{"formula": "orthorhombic Rh₂O₃(100)/rhombohedral SrCN₂(011̄2) stack", "xc": "ML-r2SCAN+rVV10 with HSE06 band edges", "valence offset (film less substrate) [eV]": 0.56}
{"formula": "cubic Y₂O₃(110)/orthorhombic BaCeO₃(001) stack", "xc": "ML-r2SCAN+rVV10 with HSE06 band edges", "valence offset (film less substrate) [eV]": -0.35}
{"formula": "P63/m Si3N4(11-20) on P-3m1 Ag2BaS2(10-11)", "xc": "ML-r2SCAN+rVV10 with HSE06 band edges", "valence offset (film less substrate) [eV]": -1.01}
{"formula": "cubic ZnSe(110)/rhombohedral LaAlO₃(101̄4) stack", "xc": "ML-r2SCAN+rVV10 with HSE06 band edges", "valence offset (film less substrate) [eV]": 2.65}
{"formula": "Fm-3m NaI(100) on P-3m1 Tm2O2S(0001)", "xc": "ML-r2SCAN+rVV10 with HSE06 band edges", "remark": "4f levels left out", "valence offset (film less substrate) [eV]": -0.13}
{"formula": "rhombohedral RbLuSe₂(0001)/InSe(0001) (P6₃/mmc) stack", "xc": "ML-r2SCAN+rVV10 with HSE06 band edges", "valence offset (film less substrate) [eV]": 1.34}
{"formula": "cubic BaO(100)/monoclinic CuNbO₃(110) stack, lattice match 2", "xc": "ML-r2SCAN+rVV10 with HSE06 band edges", "valence offset (film less substrate) [eV]": 0.30}
{"formula": "defect chalcopyrite ZnIn₂Se₄(100)/cubic Si(100) stack", "xc": "ML-r2SCAN+rVV10 with HSE06 band edges", "valence offset (film less substrate) [eV]": -0.65}
{"formula": "Pa-3 RuTe2(100) on P2/c MgWO4(110)", "xc": "ML-r2SCAN+rVV10 with HSE06 band edges", "valence offset (film less substrate) [eV]": 2.88}
{"formula": "hexagonal WSe₂(0001)/tetragonal Ba₄As₂O(001) stack", "xc": "ML-r2SCAN+rVV10 with HSE06 band edges", "valence offset (film less substrate) [eV]": -0.80}
{"formula": "trigonal SrMg₂Sb₂(0001)/hexagonal SrP(101̄0) stack", "xc": "ML-r2SCAN+rVV10 with HSE06 band edges", "valence offset (film less substrate) [eV]": -0.05}
{"formula": "eulytite-type Bi₄Ge₃O₁₂(110)/cubic Gd₂O₃(110) stack", "xc": "ML-r2SCAN+rVV10 with HSE06 band edges", "remark": "4f levels left out", "valence offset (film less substrate) [eV]": 0.00}
{"formula": "cubic AlAs(110)/zinc-blende AlSb(110) stack", "xc": "ML-r2SCAN+rVV10 with HSE06 band edges", "valence offset (film less substrate) [eV]": -0.63}
{"formula": "tetragonal Sr₂TiO₄(001)/cubic CaTe(100) stack", "xc": "ML-r2SCAN+rVV10 with HSE06 band edges", "valence offset (film less substrate) [eV]": -2.32}
{"formula": "rhombohedral RbDyO₂(101̄4)/half-Heusler LiAlGe(110) stack", "xc": "ML-r2SCAN+rVV10 with HSE06 band edges", "remark": "4f levels left out", "valence offset (film less substrate) [eV]": -3.39}
{"formula": "trigonal CuScS₂(112̄0)/cubic C(100) stack", "xc": "ML-r2SCAN+rVV10 with HSE06 band edges", "valence offset (film less substrate) [eV]": 0.06}
{"formula": "cubic PbS(100)/orthorhombic KNbO₃(010) stack", "xc": "ML-r2SCAN+rVV10 with HSE06 band edges", "valence offset (film less substrate) [eV]": 3.03}
{"formula": "c-BN(111)B/rhombohedral CdCN₂(011̄2) stack", "xc": "ML-r2SCAN+rVV10 with HSE06 band edges", "valence offset (film less substrate) [eV]": 0.59}
{"formula": "orthorhombic SrV₂O₆(100)/orthorhombic Sr₂SnS₄(100) stack", "xc": "ML-r2SCAN+rVV10 with HSE06 band edges", "valence offset (film less substrate) [eV]": -3.03}
{"formula": "tetragonal Sr₄P₂O(110)/hexagonal AlN(112̄0) stack", "xc": "ML-r2SCAN+rVV10 with HSE06 band edges", "valence offset (film less substrate) [eV]": 2.69}
{"formula": "trigonal La₂O₂S(0001)/hexagonal MoSe₂(0001) stack", "xc": "ML-r2SCAN+rVV10 with HSE06 band edges", "valence offset (film less substrate) [eV]": -0.45}
{"formula": "C2221 Y3TaO7(110) on Cmce Ba2PdF6(100)", "xc": "ML-r2SCAN+rVV10 with HSE06 band edges", "valence offset (film less substrate) [eV]": 0.56}
{"formula": "rhombohedral MgCN₂(011̄2)/orthorhombic Sr₂PdO₃(101) stack", "xc": "ML-r2SCAN+rVV10 with HSE06 band edges", "valence offset (film less substrate) [eV]": -1.20}
{"formula": "trigonal Si₃N₄(101̄0)/cubic BaS(100) stack", "xc": "ML-r2SCAN+rVV10 with HSE06 band edges", "valence offset (film less substrate) [eV]": -0.49}